Estimated by a model fitted to DFT

formula  method  remark  result
MoO2(001) [P4_2/mnm]/NaN3(01-12) [R-3m] interface  surrogate r²SCAN+rVV10  this method failed a lab check: work of separation  separation work 0.83 J/m^2
Lu2Ti2O7(110) [Fd-3m]/VFeSb(110) [F-43m] interface  surrogate r²SCAN+rVV10  -  separation work 1.31 J/m^2
Pm-3m CoAl(110) on Pnnm CrB4(100)  surrogate r²SCAN+rVV10  -  separation work 4.45 J/m^2
P63/mmc Be(10-11) on Cmcm NbB(001)  surrogate r²SCAN+rVV10  -  separation work 3.85 J/m^2
TaN(100) [Fm-3m]/AgCl(100) [Fm-3m] interface  surrogate r²SCAN+rVV10  this method failed a lab check: work of separation  separation work 1.22 J/m^2
TaIr3(111) [Pm-3m]/CaMg2N2(0001) [P-3m1] interface  surrogate r²SCAN+rVV10  this method failed a lab check: work of separation  separation work 2 J/m^2
Y(0001) on NiGe(011) (MnP structure)  surrogate r²SCAN+rVV10  this method has passed no lab check, and failed one on pairs that react  ideal work of separation (W_sep) 3.25 J/m^2
Os(0001) [P6_3/mmc]/Pd2Si(11-21) [P-62m] interface  surrogate r²SCAN+rVV10  -  separation work 4.43 J/m^2
SrS(100) [Fm-3m]/Tl2PtCl6(100) [Fm-3m] interface  surrogate r²SCAN+rVV10  -  separation work 0.32 J/m^2
CuPd(110) in contact with Pb-ended tetragonal perovskite-structured PbTiO3(100)  surrogate r²SCAN+rVV10  this method failed a lab check: a work of adhesion's change between two substrates  ideal work of separation (W_sep) 1.15 J/m^2
RuO2(100) [P4_2/mnm]/PtSn(10-11) [P6_3/mmc] interface  surrogate r²SCAN+rVV10  -  separation work 1.55 J/m^2
Ca(001) in contact with sinoite-structured Si2N2O(010)  surrogate r²SCAN+rVV10  this method failed its lab check  ideal work of separation (W_sep) 2.39 J/m^2
HfC(100) [Fm-3m]/SrZnF4(001) [I4_1/a] interface  surrogate r²SCAN+rVV10  this method failed a lab check: work of separation  separation work 1.45 J/m^2
ZrB12(100) [Fm-3m]/LiGa(111) [Fd-3m] interface  surrogate r²SCAN+rVV10  -  separation work 2.21 J/m^2
TiO(201) [C2/m]/CuAl(11-2) [C2/m] interface  surrogate r²SCAN+rVV10  -  separation work 2.23 J/m^2
ZrB12(100) [Fm-3m]/Mg2Si(111) [Fm-3m] interface  surrogate r²SCAN+rVV10  this method failed a lab check: work of separation  separation work 2.08 J/m^2
Imm2 Cu2SnTe3(010) on Cmc21 WP2(010)  surrogate r²SCAN+rVV10  -  separation work 0.55 J/m^2
Pb(001) in contact with monoclinic tungsten trioxide-structured WO3(010)  surrogate r²SCAN+rVV10  this method failed a lab check: a work of adhesion's change between two substrates  ideal work of separation (W_sep) 0.49 J/m^2
Fm-3m Pt(100) on P63/mcm Sc5Si3(10-10)  surrogate r²SCAN+rVV10  -  separation work 5.39 J/m^2
ScRh3(100) [Pm-3m]/Cr5B3(001) [I4/mcm] interface  surrogate r²SCAN+rVV10  -  separation work 6.22 J/m^2
BaHI(001) [P4/nmm]/Rb2PtS2(011) [Immm] interface  surrogate r²SCAN+rVV10  -  separation work 0.19 J/m^2
V3B4(001) [Immm]/Bi(01-12) [R-3m] interface  surrogate r²SCAN+rVV10  -  separation work 2.76 J/m^2
P2/c YTaO4(010) on F-43m VFeSb(110)  surrogate r²SCAN+rVV10  -  separation work 1.02 J/m^2
Sr2SnS4(100) [Ama2]/RbHoO2(10-14) [R-3m] interface  surrogate r²SCAN+rVV10  -  separation work 0.66 J/m^2